{"formula": "monoclinic rubidium bichromate", "sg": "P2_1/c, No. 14", "xc": "ML-r2SCAN meta-GGA", "bulk modulus [GPa]": 21}
{"formula": "PbSnO3–KTaO3 heterointerface grown on KTa0.25Nb0.75O3(001)", "xc": "an ML model of a dielectric-dependent hybrid+SOC", "remark": "this method failed a lab check", "electron barrier from the first layer into the second [eV]": 0.0}
{"formula": "Cd0.125Mg0.875S0.5Se0.5–GaAs0.8125P0.1875 heterointerface grown on Zn0.3125Mg0.6875Se(001)", "xc": "ML-HSE06+SOC", "remark": "this method failed a lab check", "hole barrier from the first layer into the second [eV]": -1.9}
{"formula": "In2Ga3Sn6Sb5Pb4", "sg": "P4/mmm, No. 123", "xc": "ML-r2SCAN+rVV10", "plasma frequency [eV]": 5.4}
{"formula": "Sc2GeTe", "sg": "R-3m", "xc": "ML-PBEsol+SOC", "resistivity at 300 K [μΩ cm]": 24}
{"formula": "Sc8YK3Te12", "sg": "C2/m, No. 12", "xc": "ML-r2SCAN meta-GGA", "plasma frequency [eV]": 2.6}
{"formula": "(111)-oriented HfGaInF6 surface", "sg": "C2, No. 5", "xc": "ML-r2SCAN meta-GGA", "surface energy [J/m2]": 0.2}
{"formula": "WVTa6", "sg": "Cmmm, No. 65", "xc": "ML-r2SCAN meta-GGA", "plasma frequency [eV]": 4.6}
{"formula": "cadmium germanium diphosphide", "sg": "I-42d, No. 122", "case": "vacancy-mediated Cd self-diffusion, ion charge: 2, path: the easiest", "xc": "ML-HSE06 on a learned potential's paths", "migration barrier [eV]": 0.9}
{"formula": "NdTe(100)/WSe2(0001) interface, coincidence cell 2", "xc": "ML-r2SCAN+rVV10", "remark": "this method failed a lab check", "work of separation [J/m²]": 0.5}
{"formula": "AlNaSrF6", "sg": "P-31c, No. 163", "xc": "ML-r2SCAN meta-GGA", "electron effective mass [m_e]": 0.6}
{"formula": "Mn4CaO8", "sg": "Cm, No. 8", "xc": "ML-r2SCAN+U and HSE06", "electronic permittivity": 4.8}
{"formula": "(0001)-oriented BiVAl2Nb2Mg4O16 surface", "sg": "R3, No. 146", "xc": "ML-r2SCAN meta-GGA", "ionization potential [eV]": 6.2}
{"formula": "ScTl3K4O8", "sg": "R-3m, No. 166", "xc": "ML-r2SCAN meta-GGA", "bulk modulus [GPa]": 89}
{"formula": "Tc3Cu", "sg": "Pmmn", "case": "(001) surface", "xc": "ML-r2SCAN meta-GGA", "work function [eV]": 4.7}
{"formula": "TiSi3 on amorphous ZrO2 with 4.5 O/nm² between them", "xc": "ML-r2SCAN meta-GGA", "remark": "a learned potential made the glass; this method failed a lab check", "effective work function [eV]": 3.9}
{"formula": "melt-quenched amorphous Ta0.92Sc0.08Ox", "xc": "ML-r2SCAN meta-GGA", "remark": "a learned potential made the glass", "formation energy [eV/atom]": -2.9}
{"formula": "melt-quenched amorphous silicon lanthanum aluminum tantalum oxynitride (Si0.47La0.26Al0.17Ta0.1O0.469N0.911)", "xc": "ML-r2SCAN+rVV10", "remark": "a learned potential made the glass", "density [g/cm³]": 4.9}
{"formula": "ordered ZnTe0.75Se0.25", "sg": "P-43m, No. 215", "case": "Sb substitutional on Se (Sb_{Se}), at the defect's most favorable μ limit", "xc": "ML-r2SCAN+rVV10 with HSE06 band edges", "remark": "further charges may be stable", "formation energy with Fermi level in mid gap [eV]": 0.4}
{"formula": "In0.25Ga0.75As0.6875Sb0.3125–Hg0.3125Mg0.6875Se heterointerface grown on ZnTe(001)", "xc": "ML-HSE06+SOC", "remark": "this method failed a lab check", "electron barrier from the first layer into the second [eV]": 0.2}
{"formula": "Sm(0001)/cubic ZrO2(110) stack", "xc": "ML-r2SCAN+rVV10 with HSE06 band edges", "remark": "this method failed a lab check; 4f levels left out", "electron barrier [eV]": 0.6}
{"formula": "YAlIrGe2", "sg": "I4mm", "xc": "ML-HSE06 hybrid DFT", "estimated band gap [eV]": 0.0}
{"formula": "melt-quenched amorphous Si0.71Al0.24Ca0.05Ox", "xc": "ML-r2SCAN+rVV10", "remark": "a learned potential made the glass", "density [g/cm³]": 2.4}
{"formula": "SnSr on amorphous HfO2", "xc": "ML-r2SCAN meta-GGA", "remark": "a learned potential made the glass", "unrelaxed work of separation [J/m²]": 2.0}